Values estimated by a neural network for known or invented materials:

Calculations on Dy incorporated on the Ba sublattice in Ba2ZnB2O6 (space group No. 12) with an ML model of the study of a defect (r2SCAN, against HSE06's band edges) (remark: further charges may be stable) yield a defect's formation energy in mid-gap, under the growth that favours it of 1.04 eV.
Calculations on Rh2FeO6 (space group No. 136) with ML-r2SCAN+U yield a plasma frequency of 1.35 eV.